1. Al2ZnGa6Cu3Ni6 in P-62m: ML-r2SCAN formation energy per atom -0.29 eV per atom
2. amorphous Sn41In33As26 oxide: ML-r2SCAN with HSE06's shift (remark: a learned potential made the glass; this method failed a lab check) estimated E<sub>g</sub> (Tauc) 2.54 eV
3. Mo<sub>3</sub>Ag on top of a-ZrO<sub>2</sub>: ML-r2SCAN (remark: a learned potential made the glass) unrelaxed work of adhesion 1.47 J/m2
4. SrSnSb<sub>2</sub> (110) surface in I4/mcm: ML-r2SCAN+rVV10 surface energy per unit area 0.60 J/m2
5. SrHf0.5Sn0.5O3/KTaO3 on NdScO3(001): an ML model of a dielectric-dependent hybrid+SOC (remark: this method failed a lab check) CBO (KTaO<sub>3</sub> relative to SrHf<sub>0.5</sub>Sn<sub>0.5</sub>O<sub>3</sub>) -2.65 eV
6. Ta<sub>2</sub>O<sub>5</sub>-TeO<sub>2</sub> glass (molar ratio 50.4:49.6): ML-r2SCAN (remark: a learned potential made the glass) ε(0) 20.3
7. GaInO<sub>3</sub> in Pna2<sub>1</sub>, Fe dopant on an In site: ML-r2SCAN with HSE06 band edges (remark: further charges may be stable) transition level ε(0/1-) measured from the VBM 3.22 eV
8. LaSbO<sub>4</sub> in I4<sub>1</sub>/a: ML-r2SCAN ε<sub>∞</sub> 3.98
9. TiO<sub>2</sub>-SiO<sub>2</sub>-Ta<sub>2</sub>O<sub>5</sub> glass (molar ratio 58.3:37.5:4.2): ML-r2SCAN (remark: a learned potential made the glass) ε(0) 12.9
10. CaSnN2 in R-3m: ML-r2SCAN+rVV10 bulk elastic modulus 163 GPa
11. NiFe<sub>2</sub>O<sub>4</sub> in Ima2: ML-r2SCAN+U (remark: without LO-TO splitting) highest Γ-point phonon frequency 694 cm⁻¹
12. Zn<sub>2</sub>GaAl<sub>4</sub> (10-14) surface in R-3m: ML-PBEsol E<sub>vac</sub> − E<sub>F</sub> 4.15 eV